ML-r2SCAN+rVV10 predicts that amorphous barium-gallium-silicon-antimony (28 at.% Ba, 8 at.% Ga, 11 at.% Si and 53 at.% Sb) (remark: a learned potential made the glass) has a mass per unit volume of 5.28 g cm⁻³.
ML-r²SCAN predicts that a neutral Sm vacancy in SmTh3N4 in Pm-3m (Sm-rich) has a defect formation enthalpy ΔHf of 2.75 eV.